Estimates, from a fitted model

# ML-estimated high-frequency permittivity; ML-estimated volume per atom [Å³]; ML-estimated band gap [electron volts]; ML-estimated shear modulus [GPa]
KAlSe2 is 4.08 28.3 3.54 10
Co0.4Cu0.6Ce2S4 (Fd-3m, no. 227) is 7.5 22.0 1.48 31
TmCrS3 is 9.3 18.47 1.05 49
PbZr0.54Ti0.46O3 is 5.8 13.62 3.56 42
Cl11HSb2 is 3.21 28.8 3.04 4.4
Li0.9K0.1F is 1.88 9.40 12.26 39
Na2TiPbO5 is 3.76 13.48 2.80 36
Cs2Ho6FeS11 is 5.1 25.6 1.62 26